Compound  Symmetry  Method  Result
Cs2Cu2GeS4  Fmm2  ML-r²SCAN  B_0 27.9 GPa
BaFe4InO7  P21  ML-HSE06  electronic contribution to the dielectric constant 4.49
FeSe₂(001) deposited on MgAl₂O₄(111)  -  ML-r2SCAN+rVV10 with HSE06 band edges  band offset VBM(FeSe₂) − VBM(MgAl₂O₄) 2.46 eV
linnaeite (Co₃S₄)  -  ML-r2SCAN+rVV10  shear modulus G 65 GPa